# Output of a DFT surrogate for known or invented materials

| crystal | space group | case | functional | remark | transition level above valence band (+1/0) [eV] |
|---|---|---|---|---|---|
| WMoS4 | P-3m1 | Ni on W's site | ML-r2SCAN+rVV10 with HSE06 band edges | further charges may be stable | 0.05 |
| cadmium sulfide (CdS) | P6$_{3}$mc | Br substitutional on S | ML-HSE06 | further charges may be stable | 2.21 |
| vanadium pentoxide (V$_{2}$O$_{5}$) | C2/m | As substitutional on vanadium | ML-r2SCAN+rVV10 with HSE06 band edges | further charges may be stable | 1.34 |
| sodium selenide (Na$_{2}$Se) | Fm$\bar{3}$m | Dy substitutional on Na | ML-r2SCAN+rVV10 with HSE06 band edges | further charges may be stable; 4f levels left out | 2.97 |
| Sr2ZnMoO6 | I4/m | interstitial H | ML-r2SCAN with HSE06 band edges | further charges may be stable | 3.11 |
| Au$_{2}$ZnF$_{8}$ | P2$_{1}$/c | Cr substitutional on Zn | ML-r2SCAN with HSE06 band edges | further charges may be stable | 2.54 |
| BaSbO$_{2}$Cl | Cmcm | Se substitutional on Sb | ML-r2SCAN with HSE06 band edges | further charges may be stable | 2.04 |
| Ta$_{6}$Sr$_{3}$Si$_{4}$O$_{26}$ | P$\bar{6}$2m | F substitutional on O | ML-HSE06 | further charges may be stable | 4.75 |